Estimated by a model fitted to DFT

ferroelectric orthorhombic HfO2, F–C defect pair (F_O–C_i) | estimated HSE06 | binding energy of the complex (Fermi level at the conduction band minimum, energy released on pairing) 1.44 eV
SiC (space group F-43m), O migration by the vacancy mechanism, 3C, on C's site, paired with a vacancy of C, charge 0 | ML-r2SCAN | migration barrier 3.95 eV